Estimates for ideal, clean interfaces

ML-r²SCAN+rVV10 predicts that the δ-Ni2Si(100)/monoclinic NbSb2(001) interface has an ideal work of separation (W_sep) of 3.37 J/m².
ML-r²SCAN+rVV10 predicts that the fcc Cu(111)/trigonal Mg4Ta2O9(0001) interface (remark: this method failed a lab check: work of separation) has an ideal work of separation (W_sep) of 0.78 J/m².